# Properties predicted by machine learning

Calculations on a N-on-O substitution in Ge2K6O7 [P21/c] with ML-r2SCAN with HSE06 band edges (remark: further charges may be stable) yield an E(-1/0) - E_VBM of 2.7 eV.

With ML-r2SCAN with HSE06 band edges, we obtain for the GdB2/3C-SiC (110) contact (remark: this method failed a lab check; 4f levels left out) an n-type barrier height of 0.7 eV.

With ML-hybrid DFT (HSE06), we obtain for a Nb-on-Sn substitution in As3Mg2NSn2 [C2] (remark: further charges may be stable) an E(-1/0) - E_VBM of 1.3 eV.

With ML-DFT (r2SCAN), we obtain for the As3Sc7Se3Zr2 (10-10) surface [P63/mmc] a work function φ of 3.6 eV.

With ML-DFT (r2SCAN), we obtain for a stack with a mixed oxide of barium (50%) and molybdenum (50%) between amorphous SiO2 and amorphous HfO2 (remark: a learned potential made the glass; this method failed a lab check; the HfO2 is largely crystalline) a ΔV_th of -0.85 V.

With ML-DFT (r2SCAN), we obtain for the (010) surface of Sc4Mn2ZrTaAs8 [Cmmm] a surface energy γ of 0.7 J m-2.

With ML-r2SCAN+rVV10 with HSE06 band edges, we obtain for the WB2 (0001)/YSF (0001) interface (remark: this method failed a lab check) an n-type barrier height of 0.9 eV.

Calculations on a film of Pt (001) on Y2Si2O7 (110) (thortveitite type) with ML-r2SCAN+rVV10 with HSE06 band edges yield an n-type barrier height of 3.2 eV.